{"formula": "FeCa2(BO3)2", "sg": "C2/m", "xc": "ML-r²SCAN+U+rVV10", "remark": "without LO-TO splitting", "top optical phonon [cm-1]": 1279}
{"formula": "C24H22AuN4O8", "sg": "P-1", "xc": "ML-r²SCAN+rVV10", "energy of formation [eV/atom]": -0.23}
{"formula": "Ge with an amorphous Zr₀.₆Si₀.₄O₁.₇₁N₀.₁₉ overlayer", "xc": "ML-r²SCAN with hybrid band edges, after melting in r²SCAN", "remark": "this method failed a lab check", "electron barrier [eV]": 2.47}
{"formula": "melt-quenched amorphous Ge₀.₆₁Sb₀.₀₈Se₀.₃₁", "xc": "ML-r²SCAN+rVV10", "remark": "a learned potential made the glass", "Young's modulus [GPa]": 47.0}
{"formula": "monoclinic Mg₃CoAg₂Hg₃", "sg": "P2₁/c", "case": "(101̄) slab", "xc": "ML-r²SCAN", "surface energy [J/m2]": 0.74}
{"formula": "GaAsSb (62.5% Sb)/InAsP (87.5% P) heterojunction on In₀.₇₅Al₀.₂₅As(001)", "xc": "ML-HSE06 + spin-orbit coupling", "remark": "this method failed a lab check", "hole barrier from the first layer into the second [eV]": 0.76}
{"formula": "Ir(111) on WSi2(110) (molybdenum disilicide structure)", "xc": "ML-r²SCAN+rVV10", "remark": "this method failed a lab check", "work of separation [J/m²]": 5.20}
{"formula": "orthorhombic InS (indium(II) sulfide)", "sg": "Pnnm", "case": "cadmium on the indium site (Cd_{In})", "xc": "an ML model of the study of a defect (r²SCAN, against HSE06's band edges)", "remark": "further charges may be stable", "defect's formation energy in mid-gap, under the growth that favours it [eV]": 0.88}